Surrogate-model predictions

With ML-DFT-r2SCAN, we obtain for Mnᵢ diffusion in 4H-SiC (singly positive) a migration barrier of 3.26 eV. With ML-DFT-HSE06, we obtain for the (Ta_Al + Nᵢ) complex in theta-Al₂O₃ (remark: shallow levels aren't counted) an acceptor ionization energy (−/0) of 5.68 eV. With ML-predicted DFT-HSE06, we obtain for the (Ti_Si + Crᵢ) complex in β-Si₃N₄ an Eb (Ti_Si⁰ + Crᵢ³⁺ -> (Ti_Si–Crᵢ)³⁺, energy released on pairing) of 0.36 eV. With ML-DFT-r2SCAN, we obtain for Coᵢ diffusion in ordered zincblende InGaAs₂ (doubly positive) a migration barrier of 0.43 eV. With ML-DFT-HSE06, we obtain for the (Ga_Zr + Niᵢ) complex in monoclinic ZrO₂ an Eb (EF = Ev + Eg/2, energy released on pairing) of 0.94 eV. Calculations on the (Fe_Ga + Niᵢ) complex in zincblende GaAs with ML-DFT-HSE06 yield an Eb (Fe_Ga⁻ + Niᵢ⁰ -> (Fe_Ga–Niᵢ)⁻, energy released on pairing) of 0.31 eV. Calculations on the (B_Hf + Oᵢ) complex in monoclinic HfO₂ with estimated DFT-HSE06 yield an Eb (neutral pair from neutral constituents, energy released on pairing) of 1.45 eV. Calculations on the (Hᵢ + Mnᵢ) complex in C [Fd3̄m] with ML-predicted DFT-HSE06 (remark: shallow levels aren't counted) yield an Ec − ε(+/2+) of 4.51 eV.